Estimated by a model fitted to DFT

With surrogate r2SCAN+rVV10, we obtain for a CsPbF3(100)/Na2O(111) junction a W_sep of 0.6 J/m^2.

With surrogate r2SCAN+rVV10, we obtain for a Ti2GaN(0001)/CaMg2N2(0001) junction (remark: this method failed a lab check: work of separation) a W_sep of 1.3 J/m^2.

With surrogate r2SCAN+rVV10, we obtain for a hexagonal Co(10-10)/YTaO4(010) junction (remark: this method failed a lab check: work of separation) a W_sep of 0.9 J/m^2.

With surrogate r2SCAN+rVV10, we obtain for an Al4CO4(110)/Se(10-10) junction a W_sep of 0.6 J/m^2.

With surrogate r2SCAN+rVV10, we obtain for V(110) on KBr(110) (rock salt structure) (remark: this method failed a lab check: a work of adhesion's change between two substrates) a W_sep of 0.6 J/m^2.

Calculations on a GeSe(100)/K2PtS2(001) junction with surrogate r2SCAN+rVV10 yield a W_sep of 0.3 J/m^2.

Calculations on a NiGe(101)/BiI3(01-12) junction with surrogate r2SCAN+rVV10 (remark: this method failed a lab check: work of separation) yield a W_sep of 1 J/m^2.

Calculations on Fm-3m YP(100) on Pm-3m TmIn3(100) with surrogate r2SCAN+rVV10 yield a W_sep of 1.3 J/m^2.

Calculations on P42/mnm CrO2(110) on P63/mmc Co(10-10) with surrogate r2SCAN+rVV10 yield a W_sep of 1.8 J/m^2.

Calculations on a ZrSi2(001)/YZn(100) junction with surrogate r2SCAN+rVV10 yield a W_sep of 2.6 J/m^2.

With surrogate r2SCAN+rVV10, we obtain for a GaAs(110)/LaLuO3(100) junction a W_sep of 1.5 J/m^2.

With surrogate r2SCAN+rVV10, we obtain for a ScAl3(100)/Ir(111) junction a W_sep of 5.1 J/m^2.

Calculations on an IrGe(001)/MgGeP2(100) junction with surrogate r2SCAN+rVV10 (remark: this method failed a lab check: work of separation) yield a W_sep of 2 J/m^2.

Calculations on W(110) deposited on CaWO4(112) with surrogate r2SCAN+rVV10 (remark: this method failed a lab check: a work of adhesion's change between two substrates) yield a W_sep of 1.2 J/m^2.

With surrogate r2SCAN+rVV10, we obtain for a K2PtS2(001)/TaON(100) junction a W_sep of 0.6 J/m^2.

With surrogate r2SCAN+rVV10, we obtain for a K2Te(110)/BP(110) junction a W_sep of 0.6 J/m^2.